In2CuAsSe7N2O4 in P21 by ML-r2SCAN+U+rVV10 -> estimated E_gap 1.27 eV
Sr2CaMoO6 in Fm-3m, cubic, neutral V(Mo), at the Mo-rich extreme by ML-r²SCAN -> formation energy 14.72 eV
Fm-3m Cs2ZrCl6(111) on P3221 SiO2(10-10) by ML-r2SCAN+rVV10 (remark: this method failed a lab check) -> work of separation (WoS) 0.62 J m-2
(100)-oriented SrIrIn4 surface in Pmma, orthorhombic by ML-r²SCAN -> γ_surf 0.99 J m-2
amorphous K39Si8In53 by ML-r2SCAN with HSE06's shift (remark: a learned potential made the glass; this method failed a lab check) -> estimated Tauc optical gap 1.23 eV
Hg3NdV3O12 in C2/c, monoclinic by ML-HSE (remark: 4f levels left out) -> estimated E_gap 3.66 eV
Fr2Ni7Au15 in P63/mmc, (0001) surface by ML-r²SCAN -> γ_surf 0.35 J m-2
NbV3FeNi in P-42m, tetragonal by ML-r²SCAN -> plasma frequency 2.67 eV
ScAsS3 in Pnma, orthorhombic, Ni(Sc) by ML-HSE (remark: further charges may be stable) -> (+/0) donor level above the valence band 0.32 eV
BiC2N3 in Cmcm, orthorhombic, H(i) by ML-r2SCAN+rVV10 with HSE06 band edges (remark: further charges may be stable) -> acceptor ionization energy (0/-) 2.00 eV
CdDy2O4 in I-4, tetragonal by ML-r2SCAN+rVV10 -> direction-averaged phonon thermal conductivity of the isotopically pure crystal at 300 K from the Boltzmann transport equation with r2SCAN 4.4 W/m-K
Zn3FeO4 in R-3m, rhombohedral by ML-r²SCAN -> B_0 187 GPa